Formula & Symmetry & System & Theory & Remark & Result \\
\hline
β-Ga2O3/β-Al0.5In0.5GaO3 on β-AlIn0.5Ga0.5O3(010) & - & - & an ML model of a dielectric-dependent hybrid with spin–orbit coupling & this method failed a lab check & hole barrier from the first layer into the second -0.17 eV \\
amorphous Sb19Se62S19 & - & - & ML-r²SCAN+rVV10 & a learned potential made the glass & density 4.36 g/cm³ \\
amorphous lanthanum zirconium silicon oxide (Zr/(La+Zr+Si) = 0.18, Si/(La+Zr+Si) = 0.14) & - & - & ML-r2SCAN & a learned potential made the glass & static dielectric constant 22.8 \\
Rb3Gd23Si2Pb2O42 & C2/c & - & ML-r2SCAN & without LO-TO splitting & highest zone-center phonon frequency 821 cm-1 \\
Cu2CdSnSeO3 & Cm & temp. 300 K & ML-r2SCAN & - & isotopically pure lattice thermal conductivity 3.2 W/(m K) \\
La2Ir3PtSi4 & P-4m2 & - & ML-r2SCAN & - & plasma frequency 3.86 eV \\
Ni3Au & Pm-3n & neutral Ni-site vacancy, Ni-rich growth conditions & ML-r2SCAN & - & formation energy 0.86 eV \\
La3InSi & C2/m & - & ML-r2SCAN & - & bulk modulus 43.7 GPa \\
Ca4Zr5N4 & P-3m1 & - & ML-r2SCAN & - & bulk modulus 66 GPa \\
Cu2In2Se3S & C2 & substitutional F impurity at the Se site & ML-r²SCAN with HSE06 band edges & further charges may be stable & transition level above valence band (+1/0) 0.90 eV \\
CsRbPoHPt & Immm & - & ML-r²SCAN+rVV10 & - & hole mass 0.96 m_e \\
Sc6Hg2O & Fm-3m & - & ML-PBEsol & - & predicted band gap 0.00 eV \\
LaZn5/cadmium selenide (000-1) Schottky contact & - & - & ML-r2SCAN & - & interface energy -0.69 J/m² \\
Pd9In2 & Pnma & (100) face & ML-r2SCAN & - & work function 4.76 eV \\
BaCu2Te2 & Pnma & - & ML-r2SCAN & - & electronic permittivity by r2SCAN 10.4 \\
KLiTeO3·3H2O & P31c & - & ML-r2SCAN & - & electronic permittivity 2.60 \\
Ca3FeMoO7 & Cm & - & ML-HSE06, on the structure from r²SCAN+rVV10 & - & electronic permittivity in HSE06 4.87 \\
Ca2MgSb2O8 & C2 & - & ML-r²SCAN+rVV10 & - & bulk modulus 107 GPa \\
Sr2Au3Ga5 & Ibam & - & ML-r2SCAN & - & formation energy -0.61 eV/atom \\
I41/a silver pertechnetate (001)/F-43m cadmium selenide (110) heterojunction & - & - & ML-r²SCAN+rVV10 with HSE06 band edges & - & valence offset (film less substrate) -1.54 eV \\
MnFeO3 & C2/m & - & ML-r²SCAN+U and HSE06 & - & static dielectric constant 14.6 \\
neighborite (sodium magnesium trifluoride) & - & - & ML-HSE06 & - & predicted band gap 9.52 eV \\
Eu3Ga2As4 & C2/c & (111) face & ML-r2SCAN & - & surface energy 0.61 J/m2 \\
a-Se-Y-In (31 at.% Y and 22 at.% In, balance Se) & - & - & ML-r²SCAN+rVV10 & a learned potential made the glass & formation energy -1.25 eV/atom \\